Neural-network predictions for known or invented materials

potassium niobate–Y0.5La0.5AlO3 heterointerface, coherently strained to (001)-oriented KTaO3 by an ML model of a dielectric-dependent hybrid with spin–orbit coupling (remark: this method failed a lab check) → valence-band edge of the first layer above that of the second layer 0.20 eV
rhombohedral Sr3P2O8(01-12)/cubic ruthenium aluminide (110) junction by ML-r2SCAN+rVV10 (remark: this method failed a lab check) → ideal work of separation 1.05 J m⁻²
monoclinic TiV2O7 [P21/c, No. 14], (100) surface plane, from the bulk band edges by ML-HSE06 → valence band maximum below the vacuum level 9.66 eV
alumina covered by crystalline Mo3WN4 by ML-r²SCAN (remark: a learned potential made the glass; this method failed a lab check) → effective gate work function φm,eff 4.26 eV
hexagonal RhBi [P63/mmc, No. 194] by ML-PBEsol with spin–orbit coupling → ρ(300 K) 20.9 micro-ohm cm
non-crystalline Si30Te70 by ML-r2SCAN+rVV10 (remark: a learned potential made the glass) → formation energy per atom (E_form) 0.03 eV per atom
cubic ZrMo7 [Im-3m, No. 229] by ML-r²SCAN (remark: without LO-TO splitting) → top zone-centre optical mode 274 cm^-1
non-crystalline ZnO-In2O3-Al2O3 (molar ratio 81:12.5:6.5) by ML-r2SCAN+rVV10 (remark: a learned potential made the glass) → mass density 5.61 g/cc